# Estimates from a network trained on simulations for real and hypothetical materials (not simulated directly)

We ran ML-HSE06 hybrid DFT on triclinic Mg3ZrO5 (space group P-1) and found that its estimated bandgap is 5.5 eV. We ran ML-r2SCAN meta-GGA on the orthorhombic ErMoC2 (120) surface (space group Pnma) and found that its electron work function is 3.6 eV. We ran ML-r²SCAN+rVV10 on orthorhombic Cs2TlI5 (space group Amm2) (temperature: 300 K) and found that its isotopically pure lattice thermal conductivity is 0.24 W/(m·K). When Sc5Si3 on 6H-SiC(000-1) is calculated with ML-r²SCAN with HSE06 band edges (remark: this method failed a lab check), the n-type barrier height is 0.9 eV. We ran ML-r2SCAN meta-GGA on amorphous SiO2/HfO2 with an oxide layer of 75% La and 25% Cs (remark: a learned potential made the glass; this method failed a lab check; the HfO2 is largely crystalline) and found that its ΔVth is -0.96 V. When orthorhombic Tl2BiAlSeS3 (space group Fmm2) is calculated with ML-r2SCAN meta-GGA, the hole mass is 0.6 m0. We ran ML-r²SCAN+rVV10 with HSE06 band edges on GaSb(111)A (F-43m) grown on Tm2O3(110) (Ia-3) (remark: 4f levels left out) and found that its valence band offset of the film with respect to the substrate is 3.7 eV. When Mg2NF(001) (I41/amd) grown on GeTe(100) (Fm-3m) is calculated with ML-r²SCAN+rVV10 with HSE06 band edges, the valence band offset of the film with respect to the substrate is -2.0 eV. We ran ML-r²SCAN+rVV10 with HSE06 band edges on the YAg(110) (Pm-3m)/Sr3GeO(100) (Pnma) interface (remark: this method failed a lab check) and found that its n-type barrier height is 0.6 eV. We ran ML-r²SCAN+rVV10 on orthorhombic Bi2Se2Te (space group Pnma) and found that its electron effective mass m* is 0.3 m0. When rhombohedral Mn4Ni8Ga3Ge (space group R-3m) is calculated with ML-r2SCAN meta-GGA, the bulk elastic modulus is 170 GPa. When orthorhombic MgBe3SeS3 (space group Pbam) (temperature: 300 K) is calculated with ML-r²SCAN+rVV10, the isotopically pure lattice thermal conductivity is 21 W/(m·K).